At the ML-HSE06 level, Ca₆Ge₂Te₃Se₄S [P1̄] shows a predicted band gap of 1.82 eV.

At the ML-G0W0 with spin-orbit coupling level, Cs₃YBiSb [Pccm] shows a predicted band gap of 1.51 eV.

According to ML-HSE06, C₂Ag₂O₄Pb [P2₁2₁2₁] has a predicted band gap of 3.48 eV.

According to ML-HSE06, CrInN2 [P63/mmc] has a predicted band gap of 1.53 eV.

According to ML-HSE06, YGaBiAsSe6 [P212121] has a predicted band gap of 1.82 eV.

At the ML-HSE06 level, C₁₂H₈F₂OS [P1̄] shows a predicted band gap of 3.53 eV.

At the ML-HSE06 level, Ba₄RuO₆ [R3̄c] shows a predicted band gap of 1.91 eV.

According to ML-HSE06, NaBaAl₃N₄ [I4₁/a] has a predicted band gap of 3.65 eV.

At the ML-HSE06 level, Ca4BiSbS [I4mm] shows a predicted band gap of 1.33 eV.

According to ML-HSE06, SrCa₁₅Bi₃₂O₆₄ [C2/m] has a predicted band gap of 2.80 eV.

According to ML-GW (G0W0@r²SCAN), Ba₂GaSbN₄ [Pc] has a predicted band gap of 2.88 eV.

At the ML-HSE06 level, Ni₃Te₄Pt₃Se₄ [R3m] shows a predicted band gap of 0.00 eV.

According to ML-HSE06, CuMn₂V₃(PO₄)₆ [P1] has a predicted band gap of 1.94 eV.

At the ML-HSE06 level, K₄P₂O₆·4H₂O [Cc] shows a predicted band gap of 6.14 eV.

According to ML-HSE06, Mg₂TeSe [Cm] has a predicted band gap of 3.00 eV.

According to ML-HSE06, Ba₅NiAs₂W₃O₂₀ [P2/c] has a predicted band gap of 4.51 eV.

At the ML-HSE06+D3 level, ScAl15Si8Se8 [C2] shows a predicted band gap of 1.56 eV.

According to ML-HSE06+D3, Na₂HgGeS₄ [I4̄] has a predicted band gap of 2.98 eV.

According to ML-HSE06, Sr₂TiSiO₆ [P1̄] has a predicted band gap of 4.13 eV.

According to ML-HSE06, TiTeSe2O8 [C2/c] has a predicted band gap of 3.83 eV.

According to ML-HSE06, ZnCd₄As₂Cl₅ [Pm] has a predicted band gap of 1.23 eV.

At the ML-HSE06 level, Sr₅P₃ [Pnma] shows a predicted band gap of 0.07 eV.

At the ML-HSE06 level, Na₄ScF₇ [P1̄] shows a predicted band gap of 8.92 eV.

At the ML-HSE06 level, CaV2O6 [Cmcm] shows a predicted band gap of 4.38 eV.

According to ML-HSE06, Al₆PoBiTe₆ [R3] has a predicted band gap of 1.82 eV.

According to ML-HSE06, Na₂PuO₃ [C2/m] has a predicted band gap of 2.85 eV.

At the ML-HSE06 level, CaLaBiO [P4/nmm] shows a predicted band gap of 0.36 eV.

According to ML-HSE06, K₂PtSe₂ [Immm] has a predicted band gap of 2.00 eV.

At the ML-HSE06 level, Sr₆C₃N₂ [Ibca] shows a predicted band gap of 0.00 eV.

At the ML model of an optimally tuned hybrid with spin-orbit coupling level, Mg₂Zn₄Ag₃As₃S₁₂ [R3m] shows a predicted band gap of 2.86 eV.

At the ML-G0W0 with spin-orbit coupling level, CsKCa₂N₆ [P1̄] shows a predicted band gap of 1.42 eV.

At the ML-HSE06 level, Sn2Hg2Te3Se3 [P21] shows a predicted band gap of 1.10 eV.